Cs5Au4I (space group P4/mmm) was studied in ML-r²SCAN, where its ε_elec from r2SCAN equals 4.48.
a MgTe/Cd0.875Mg0.125Se0.1875Te0.8125 heterostructure, strained to CdTe (001) was studied in ML-HSE06+SOC (remark: this method failed a lab check), where its valence-band offset (MgTe minus Cd0.875Mg0.125Se0.1875Te0.8125) equals -0.51 eV.
The Si_C defect in K4NiPtC4 (space group P-3m1) was studied in ML-r2SCAN with HSE06 band edges (remark: further charges may be stable), where its (1+/0) defect level above the top of the valence band equals 0.27 eV.
Within ML-r2SCAN+rVV10, amorphous Zr91Hf5Ti4 oxide (remark: a learned potential made the glass) is found to have a formation energy per atom of -3.66 eV atom⁻¹.